Compound; Symmetry; Theory; Transverse contraction ratio
YVGa3; Pm-3m; ML-DFT (r2SCAN); 0.232
Y8P4Se3; C2/m; ML-DFT (r2SCAN); 0.229
LaTaO3(PbO3); P-1; ML-DFT (r2SCAN); 0.319
hexagonal SmAuIn; P-62m; ML-DFT (r2SCAN); 0.310